Calculated results with some random noise added

The Mg_Al-N_O pair in alpha-Al2O3 (space group R-3c) was studied in approximate HSE06, where its position of the +1/0 level above the VBM equals 1.87 eV.
A complex of a Ba_Hf substitution and Sc at a Hf site in monoclinic HfO2 (space group P21/c) was studied in approximate HSE06 (remark: the host may rearrange around Ba_Hf–Sc_Hf(-1)), where its thermodynamic charge transition level (-1/-3) from the valence band equals 2.22 eV.
Within approximate HSE06, the 1NN complex of an empty Al lattice site with Mg at a site normally held by Al in wurtzite AlN (remark: Mg_Al–v_Al can rearrange into a lower defect) is found to have a transition level above valence band (0/-1) of 1.76 eV.
Within approximate HSE06, the nearest-neighbour configuration of the C_Si substitutional defect and Ge occupying one Si site in α-quartz SiO2 is found to have a transition level above valence band (+1/0) of 0.51 eV.
Be occupying one Ga site in the first coordination shell of one Li atom in place of a host Ga atom in β-Ga2O3 (space group C2/m) was studied in approximate HSE06, where its transition level for -1/-2 relative to the VBM equals 1.62 eV.
Within approximate HSE06, the Al_Si-O_i pair in beta-Si3N4 (space group P63/m) (remark: the host may rearrange around Al_Si–O_i(-3)) is found to have a ε(-1/-3) referenced to the valence band edge of 2.98 eV.
Within approximate HSE06, the Cd_Ga-Ge_Ga complex in wurtzite GaN (space group P63mc) is found to have a transition level above valence band (+1/0) of -0.12 eV.
Within approximate HSE06, a vacant In site in the first coordination shell of a single W atom replacing In in InGaZnO4 (space group P2/m) (an ordered alloy) is found to have a transition level above valence band (+2/+1) of 0.22 eV.
One C atom in place of a host O atom paired with substitutional W on the In site at nearest-neighbour distance in bixbyite In2O3 was studied in approximate HSE06 (remark: a level of C_O–W_In may be missing), where its +3/+1 level relative to the VBM equals 1.65 eV.
Within approximate HSE06, a nearest-neighbor pair of antimony on the silicon site and arsenic replacing a silicon atom in zinc-blende SiGe (an ordered alloy) is found to have a +2/+1 level, VBM-referenced of 0.84 eV.
The nearest-neighbour configuration of a single Be atom replacing Si and Ge substituting for Si in 4H-SiC was studied in approximate HSE06, where its transition level above valence band (0/-1) equals 0.02 eV.
Within approximate HSE06, the Ca_Zr-Ga_Zr complex in monoclinic ZrO2 (space group P21/c) (remark: the host may rearrange around Ca_Zr–Ga_Zr(0); the host may rearrange around Ca_Zr–Ga_Zr(-1)) is found to have a ε(0/-1) above the valence band maximum of 1.04 eV.
A vacancy on the O sublattice paired with a single Ti atom replacing Hf at nearest-neighbour distance in zircon-type HfSiO4 was studied in approximate HSE06, where its +2/+1 thermodynamic level (from VBM) equals 2.91 eV.
Within approximate HSE06, the first-neighbour pair formed by Y substituting for Hf and one F atom in place of a host O atom in Hf0.5Zr0.5O2 in hafnia's polar orthorhombic form, with Hf and Zr in alternate (001) planes is found to have a 0/-2 level relative to the VBM of 5.49 eV.
Within approximate HSE06, aluminum substituting for yttrium paired with a hafnium atom occupying an yttrium site in cubic Y2O3 is found to have a (+2/+1) level measured from the valence band maximum of 0.8 eV.
B on the Si sublattice paired with interstitial Si at nearest-neighbour distance in silicon was studied in approximate HSE06, where its position of the +1/-1 level above the VBM equals 1.66 eV.
Substitutional Cl on the Se sublattice paired with the Se vacancy in cubic ZnSe was studied in approximate HSE06 (remark: the host may rearrange around Cl_Se–v_Se(+1); the host may rearrange around Cl_Se–v_Se(-1)), where its E(+1/-1) − E_VBM equals 2.27 eV.
Within approximate HSE06, a nearest-neighbor pair of a missing Ga atom and the As vacancy in zinc-blende GaAs (space group F-43m) is found to have a ε(0/-2) above the valence band maximum of 0.91 eV.
Within approximate HSE06, O on P's site next to a vacancy of P in zinc-blende GaP (remark: O_P–v_P(-1) can rearrange into a lower defect; the host may rearrange around O_P–v_P(-1); O_P–v_P(-2) can rearrange into a lower defect; O_P–v_P can rearrange into a lower defect) is found to have an energy of the -1/-2 transition above the valence band top of 1.65 eV.